Estimates for ideal, clean interfaces

Task: estimate the estimated r²SCAN+rVV10 result for the cubic PrB6(111)/tetragonal WSi2(110) interface.
Answer: separation work 2.41 J/m^2

Q: What does estimated r²SCAN+rVV10 give for the cubic RuAl(100)/hexagonal Pt2B(0001) interface?
A: The separation work is 4.13 J/m^2.

Task: estimate the estimated r²SCAN+rVV10 result for the hexagonal Cr2AlC(0001)/α-W(111) interface.
Answer: separation work 4.93 J/m^2

Q: What does estimated r²SCAN+rVV10 give for the hexagonal Nb2AlC(0001)/cubic LaRu2(110) interface?
A: The separation work is 4.54 J/m^2.

Task: estimate the estimated r²SCAN+rVV10 result for P21/m TaSe3(001) on P63/mmc PtSb(10-11).
Answer: separation work 1.01 J/m^2

Q: What does estimated r²SCAN+rVV10 give for the cubic SrF2(111)/orthorhombic Sc2Te3(001) interface?
A: The separation work is 0.57 J/m^2.

Q: What does estimated r²SCAN+rVV10 give for the hexagonal AlB2(0001)/cubic InAs(111)A interface (remark: this method failed a lab check: work of separation)?
A: The separation work is 0.99 J/m^2.

Task: estimate the estimated r²SCAN+rVV10 result for I4/mcm Ta2Ni(211) on Fm-3m Co2MnSi(111).
Answer: separation work 5.15 J/m^2

Task: estimate the estimated r²SCAN+rVV10 result for the tetragonal Ta4N5(001)/cubic BaSe(100) interface (remark: this method failed a lab check: work of separation).
Answer: separation work 1.04 J/m^2

Q: What does estimated r²SCAN+rVV10 give for the tetragonal Tb2O2Te(101)/trigonal CaMg2As2(0001) interface?
A: The separation work is 0.9 J/m^2.

Q: What does estimated r²SCAN+rVV10 give for the cubic LuRh2(111)/cubic Si(100) interface (remark: this method failed a lab check: work of separation)?
A: The separation work is 3.94 J/m^2.

Task: estimate the estimated r²SCAN+rVV10 result for Fd-3m ZnGa2O4(110) on Fddd SrN6(011).
Answer: separation work 1.13 J/m^2